Estimates, from a fitted model

Columns: ML-estimated Debye temperature [K]; ML-estimated volume per atom [Å³]; ML-estimated modulus of rigidity [gigapascals]
Te0.56Ru0.44 = 220 22 36.5
F$_{4}$H$_{10}$HgN$_{2}$O = 260 9.0 9.7
Sr2Mn2Sb2OF2 = 240 19.7 30.3
Rh$_{2}$Ag = 340 14.8 75
Dy2Fe3Si5 = 450 14.9 83
NbSiRu = 360 14.6 109
YK$_{3}$P$_{2}$O$_{8}$ (P2$_{1}$) = 410 14.8 28.9
Ni$_{2}$Pr$_{3}$Br$_{2}$N$_{3}$ = 260 18.3 39.2
Sc2Pt2O = 290 15.2 62
Cu$_{8.229}$Pd$_{1.5437}$Cr$_{0.0813}$Sn$_{3.146}$ = 270 14.3 42.8
Ni$_{3}$S$_{5}$ = 400 15.2 53
FeP$_{2}$W$_{2}$ = 410 13.4 123
PrSb12Te4 (Im-3, cubic) = 190 31 21.4
TaSe$_{1.27}$Te$_{0.73}$ = 170 24 24.2
Mg$_{4}$Co$_{7}$Si$_{6}$ = 540 13.3 86
BeAg2SnTe4 = 180 29 17.2
Sm$_{5}$Ni$_{2}$As$_{2}$ = 240 23 32.7
ScSbPd$_{2}$ = 240 17.3 33.8
Rh$_{2}$CoPb$_{0.3}$Sn$_{0.7}$ = 280 14.6 63
PtSnGe$_{2}$ = 260 19.4 40.4
Mn$_{3}$Cu$_{0.9}$Ge$_{0.1}$N$_{0.9}$ = 440 12.0 86
Ca$_{0.7}$Sr$_{0.3}$Si$_{2}$ = 420 22 37.1
AlBi0.4Pb1.6 = 130 27 13.4
RuInEu (P6/mmm) = 200 23 34.5
Al$_{3}$Li$_{6}$P$_{5}$ = 550 16.8 40.9
NiBaTe$_{2}$ = 190 29 18.0
CuBaSeO (P4/nmm) = 230 21 24.3
Ba3ZnPtO6 = 320 15.5 46.2
RhP (Pnma) = 420 13.9 86
MnTa$_{3}$Se$_{6}$ = 220 21 39.5
Hf$_{2.71}$Ni$_{2}$Ge$_{0.29}$ = 290 16.6 70
Ir$_{0.58}$Rh$_{0.36}$Se$_{1.6}$S$_{0.4}$ = 250 18.6 46.0